Surrogate-model predictions

Compound & Space group & System & Theory & Remark & Result \\
\hline
C & - & diffusing Ru interstitials in the +1 charge state, diamond-cubic & estimated r2SCAN & - & migration energy 1.93 eV \\
wurtzite AlN & P63mc & O on N's site next to interstitial Li & ML-estimated HSE06 & shallow levels aren't counted & (+2/0) level measured from the valence band maximum 4.1 eV \\
beta-Si3N4 & P63/m & complex of substitutional C on the N sublattice and Ca at a Si site & ML-estimated HSE06 & shallow levels aren't counted & ε(+1/0) referenced to the valence band edge 1.42 eV \\
theta-Al2O3 & C2/m & Ga in place of one Al atom paired with an extra, interstitial K atom & surrogate HSE06 & - & binding energy (attraction positive) for Ga_Al(0) + K_i(-1) → Ga_Al–K_i(-1) 1.01 eV \\
SiC & - & substitutional Na on the Si sublattice diffusing with a Si vacancy in the +1 charge state, 4H & ML-r2SCAN & - & rate-limiting migration barrier 4.96 eV \\
wurtzite GaN & - & Mg_Ga-Co_i pair & ML-HSE06 & - & defect-pair binding energy for Mg_Ga(0) + Co_i(+2) → Mg_Ga–Co_i(+2) 1.65 eV \\
zinc-blende SiGe & F-43m & C on Ge's site next to Sn on Ge's site, an ordered alloy & ML-estimated HSE06 & - & stabilization energy of the pair in C_Ge(0) + Sn_Ge(0) → C_Ge–Sn_Ge(0) 0.14 eV \\
HfO2 & Pca21 & Mg on Hf's site next to W on Hf's site & ML-predicted HSE06 & shallow levels aren't counted & thermodynamic charge transition level (+2/0) from the valence band 0.91 eV \\
silicon & - & complex of an interstitial Cr atom and Se on the Si sublattice at nearest-neighbour separation & estimated HSE06 & - & pair binding energy at total charge +2 0.2 eV \\
m-ZrO2 & - & Li occupying one Zr site directly beside In occupying one Zr site & ML-estimated HSE06 & shallow levels aren't counted & position of the -1/-2 level above the VBM 1.38 eV \\
GaAs & - & interstitial Zr atoms carrying total charge +4, zinc-blende & ML-r2SCAN & - & energy barrier for diffusion (excluding formation) 2.05 eV \\
HfZrO4 & Pc & single La atom replacing Zr next to Ti occupying one Zr site, an ordered alloy & surrogate HSE06 & - & binding energy of the -1 complex 0.24 eV \\